rhombohedral TiNiF6 (space group R-3, no. 148), at 300 K / ML-r²SCAN+U / lattice thermal conductivity without isotope scattering: 6 W/m·K
tetragonal AgCaGe3 (space group I4mm, no. 107), neutral Ge vacancy, Ge-rich / ML-r2SCAN / defect formation enthalpy ΔHf: 0.1 eV
monoclinic La2O6Te(110) slab (space group C2/c, no. 15), from the bulk band edges / ML-HSE06 / valence band maximum below the vacuum level: 6.7 eV
K3Au3Sb2 (space group R-3m), neutral K vacancy, K-rich / ML-r2SCAN / defect formation enthalpy ΔHf: 2.1 eV
rhombohedral Ti2Th2CaGeB2O14 (space group R-3m, no. 166) / ML-r²SCAN+rVV10 (remark: without LO-TO splitting) / maximum zone-center phonon frequency (no LO-TO splitting): 1118 cm-1
silicon aluminum oxynitride glass (Si0.63Al0.37O1.232N0.389) / an ML model of a learned potential / density (d): 2.6 g/cm^3
interface between Ca (111) and NiSi (111) / ML-r²SCAN+rVV10 (remark: this method failed a lab check) / work of separation: 2.5 J/m2
monoclinic Zn7NiO8 (space group C2, no. 5), native Ni interstitial, in the growth that favours it most / ML-r²SCAN with HSE06 band edges (remark: further charges may be stable) / formation energy with the Fermi level at midgap: 1.8 eV